1. SrLaAlGeO6 [P4/nmm, tetragonal]: ML-HSE06 predicted bandgap 5.13 eV
2. BaScMn7NbCo3O21 [P3m1, trigonal]: ML-HSE06 predicted bandgap 1.73 eV
3. Sr4Zr3PbO12 [P-1, triclinic]: ML-GW (G0W0 from r²SCAN) predicted bandgap 4.51 eV
4. KZnSbO4 [R-3, rhombohedral]: ML-DD-r²SCANH with spin-orbit coupling predicted bandgap 5.97 eV
5. BaAgCuSiTe4 [Cc, monoclinic]: ML-HSE06 with spin-orbit coupling predicted bandgap 1.03 eV
6. Zn3Ga3TaSi2O14 [P321, trigonal]: ML-G0W0 with spin-orbit coupling predicted bandgap 5.92 eV
7. Mn2V6CdBr24 [C2/m]: ML-HSE06 predicted bandgap 0.14 eV
8. AgScSeS [Cm]: ML-G0W0 with spin-orbit coupling predicted bandgap 1.82 eV
9. LuCeTaO6 [Pc, monoclinic]: ML-HSE06 predicted bandgap 3.62 eV
10. PbTe5O11 [C2/c, monoclinic]: ML-HSE06 predicted bandgap 4.23 eV
11. Cs2Dy6TiO12 [Imm2, orthorhombic]: ML-HSE06 (remark: 4f levels left out) predicted bandgap 4.94 eV
12. CoSnF7 [P21/c]: ML-HSE06+D3 predicted bandgap 4.15 eV